compound, symmetry, method, electron-phonon resistivity at 300 K [μΩ cm]
Zn10Cu2Ag6P9Pt3, P-3m1, ML-PBEsol + SOC, 37.9
Ba10Cu2Ni3Sb5N5, Pm, ML-DFT-r2SCAN, 87